Estimates, from a fitted model

compound | ML-estimated formation enthalpy [eV per atom]
PrTm6TaS13: -2.1
LuS3 (Pm-3m): -1.4
HfSb3: -0.44
NaGeP: -0.37
MnB2N3: -0.9
Br3GdGeI4: -1.0
VC2: -0.15
ZrSnFe2: -0.33
Te8Se21: -0.01
Ti2Si: -0.72
Nb0.55Ti0.45Se2: -1.1
BTe: -0.04
N2TiGa (Fm-3m): -1.1
AlRbH4: -0.29
ZnAs6O16: -1.4
BaAl12O19: -3.5
Y4Pb3: -0.68
W3Tl2I4O20: -1.2
NiF3 (R-3c): -1.9
Na4AsS5: -0.9
Li8GeTe6: -0.9
K3Cu2NbO6 (C2/m): -1.9
Ru6Al2Be3O18: -1.9
Pt2La2O7: -2.2